A fitted model's guesses for possibly hypothetical materials (not first-principles results).

formula, theory, Schottky barrier height for electrons [eV]
baddeleyite-structured HfO2(111)/Ga(010) interface, ML-r²SCAN+rVV10 with HSE06 band edges, 1.7
NiAl(110) on SnO2-ended BaSnO3(001) (cubic perovskite structure), ML-r²SCAN+rVV10 with HSE06 band edges, -0.3
TiO2-ended SrTiO3(001)/Be(0001) interface, ML-r²SCAN+rVV10 with HSE06 band edges, 0.6
LaAlO3(10−14)/Ir(001) interface, ML-r²SCAN+rVV10 with HSE06 band edges, 2.2